Machine-learning estimates, not calculations

Compound & Space group & System & Method & Remark & Result \\
\hline
monoclinic hafnium oxide & P2$_{1}$/c, No. 14 & complex of indium incorporated on the hafnium sublattice and iron in an interstitial position & ML-DFT-HSE06 & shallow levels aren't counted & ε(2+/+) − E$_{v}$ 2.16 eV \\
HZO & Pc, No. 7 & complex of sulfur incorporated on the oxygen sublattice and silicon incorporated on the hafnium sublattice, ordered alloy structure & ML-estimated DFT-HSE06 & shallow levels aren't counted & ε(2+/0) − E$_{v}$ 2.27 eV \\
4H-silicon carbide & - & complex of rhenium incorporated on the carbon sublattice and a silicon vacancy & ML-DFT-HSE06 & shallow levels aren't counted & ε(2+/+) − E$_{v}$ 0.59 eV \\
monoclinic zirconia & P2$_{1}$/c, No. 14 & complex of indium incorporated on the zirconium sublattice and tantalum incorporated on the zirconium sublattice & ML-DFT-HSE06 & shallow levels aren't counted & ε(+/0) − E$_{v}$ 0.4 eV \\